Surrogate-model predictions

indium phosphide (111)A/actinium oxide (0001) junction by ML-predicted r²SCAN+rVV10 => work per unit area to separate the interface into two free surfaces 1.2 J/m²